Surrogate-model predictions for known or invented materials (not calculations)

[ML-HSE06] Ge6 Se7 in P21/m, selenium vacancy (remark: further charges may be stable): transition level below conduction band (+1/0) = 0.45 eV
[ML-r2SCAN+rVV10 with HSE06 band edges] ZnCdTe2 in Pmn21, Te on Zn's site (remark: further charges may be stable): transition level below conduction band (+1/0) = 1.52 eV
[ML-HSE06] ScSiSe3 in R-3, F on Se's site (remark: further charges may be stable): transition level below conduction band (+1/0) = 0.15 eV
[ML-r2SCAN+rVV10 with HSE06 band edges] MgTe in P63/mmc, Al on Mg's site (remark: further charges may be stable): transition level below conduction band (+1/0) = 0.10 eV